Compound, Symmetry, Case, Functional, Remark, Result
K2WOF6, Cm, -, ML-r²SCAN+U and HSE06, -, C13 16 GPa
Ti5RuPd4, P4/mmm, -, ML-r²SCAN, -, ε2^inter(1 eV) 36
CdAl2, Cmmm, -, ML-r²SCAN, "probably metallic, and in good metals electrons carry most of the heat", "κph,min 0.73 W/(m K)"
Ni2Pt3Al, P4/mmm, -, ML-r²SCAN, -, energy width ΔE of the hyperbolic window 0.00 eV
Ba2La2Cu2Ti2O11, P4/mmm, -, ML-r²SCAN, -, logarithmic volume derivative of the magnetic moment 0.2
NaZnP, P4/nmm, "Cr on Zn's site, in the growth that favours it most", ML-r²SCAN with HSE06 band edges, further charges may be stable, defect formation energy at the valence band maximum (q = +2) 0.4 eV
GdHf3Ni4, Pm, -, ML-r²SCAN, -, K/μ 3.5
SrLa2BiS4, P2/m, -, ML-r²SCAN, -, average acoustic velocity 2.6 km s⁻¹
Ta2Ti2InPd2Rh, C2, -, ML-r²SCAN, -, energy of the lowest plasmon mode 14 eV
Sr6Ta4AlGe2C2, P21/m, -, ML-r²SCAN, -, "absorption cross section per particle volume (C_abs/V) for a small sphere immersed in water, 700 to 1350 nm 6.6 μm²/μm³"
FeNi6Cd, P-6m2, -, ML-r²SCAN, -, current spin polarization 72 %
Al3Ga4Mo4C6SeN2, Pmmn, -, ML-r²SCAN, -, magnetic moment 0.00 μB/atom
WMo2RuP4, P-3m1, -, ML-r²SCAN, -, "resistivity × MFP, worst axis 21 ×10⁻¹⁶ Ω m²"
CaCo4Zn8, I4/mmm, -, ML-r²SCAN, -, crystal binding energy relative to isolated atoms 2.6 eV per atom
Y4PdIn2, Cmmm, -, ML-r²SCAN, -, average interband ε₂ between 800 and 2500 nm 33
MgAg2Sn, P4/mmm, -, ML-r²SCAN, -, ε2^inter(0.5 eV) 37